Crystal  Space group  Case  Theory  Remark  Result
Cu8ZnIn3  Pmma  -  ML-r²SCAN  -  bulk modulus 120 GPa
Li2S(111) on a c-BN(100) substrate, coincidence cell 2  -  -  ML-r²SCAN+rVV10  this method failed a lab check  interfacial work of separation 1.09 J m⁻²
Pm-3m RuAl(100) on Fm-3m PbS(111), fit 2  -  -  ML-r²SCAN+rVV10 with HSE06 band edges  this method failed a lab check  ΦBn -0.25 eV
cubic MgTi6N8  Fm-3m, cubic  -  ML-r²SCAN  -  shear modulus 193 GPa
F-43m ZnSe(110) on P-3m1 Nd2O2Se(01-11)  -  -  ML-r²SCAN+rVV10  this method failed a lab check  interfacial work of separation 0.53 J m⁻²
a-Al0.52Hf0.37Zn0.11O1.63  -  -  ML-r²SCAN with HSE06's shift  a learned potential made the glass; this method failed a lab check  predicted Tauc bandgap Eg 5.53 eV
a-Ta0.56Mg0.22Al0.22O1.95  -  -  ML-r²SCAN with HSE06's shift  a learned potential made the glass; this method failed a lab check  predicted Tauc bandgap Eg 4.89 eV
tetragonal HgTl2  I4/mmm, tetragonal  -  ML-GGA-PBEsol  -  electron-phonon resistivity at 300 K 22.6 μΩ cm
monoclinic Ba2Zr6GaSi  P21, monoclinic  -  ML-r²SCAN  -  bulk modulus 53 GPa
RhGeTe  P21  -  ML-r²SCAN  -  shear modulus 72 GPa
(001)-oriented tetragonal Nb4W5 surface  I4/mmm, tetragonal  -  ML-r²SCAN  -  specific surface energy 3.30 J m⁻²
tetragonal Na5Pr4Si4O16F  I-4, tetragonal  for T = 300 K  ML-r²SCAN  -  phonon thermal conductivity of the isotopically pure crystal 1.22 W/m·K
(010)-oriented monoclinic MgZn4InAlO8 surface  Pm, monoclinic  -  ML-r²SCAN+rVV10  -  VBM depth below vacuum 6.04 eV
monolayer WS2 on Ca2N  -  -  ML-r²SCAN+rVV10  -  energy per unit area to separate the interface into unrelaxed slabs 1.41 J m⁻²
interface between InPt and a-Al2O3  -  -  ML-r²SCAN  a learned potential made the glass; this method failed a lab check  effective work function (EWF) 4.26 eV
orthorhombic Te2Mo7RhSe10  P21212, orthorhombic  -  ML-r²SCAN+rVV10  -  bulk modulus 69 GPa
InGaAs2(110)–ScP interface  -  -  ML-r²SCAN  -  interfacial energy 0.59 J m⁻²
amorphous Mo50La50 oxide  -  -  ML-r²SCAN+rVV10  a learned potential made the glass  per-atom formation energy -3.02 eV atom⁻¹
(011)-oriented orthorhombic Cs2MnS2 surface  Ibam, orthorhombic  -  ML-r²SCAN+rVV10  -  specific surface energy 0.32 J m⁻²
tetragonal Cs2NiCl4  I4/mmm, tetragonal  -  ML-r²SCAN+U+rVV10  -  effective mass of holes 4.6 m_e
CoAl(110) on TaB(111) (CrB structure)  -  -  ML-r²SCAN+rVV10  this method failed a lab check  interfacial work of separation 4.26 J m⁻²
a-La0.33Ge0.32S0.35  -  -  ML-r²SCAN  a learned potential made the glass  total dielectric constant (electronic + ionic) 24.2
monoclinic Hf11ScNiN14  Pm, monoclinic  -  ML-r²SCAN  -  bulk modulus 241 GPa
(010)-oriented triclinic Sm2Ge2Se2O11 surface  P-1, triclinic  from the bulk band edges  ML-r²SCAN  4f levels left out  VBM depth below vacuum 7.18 eV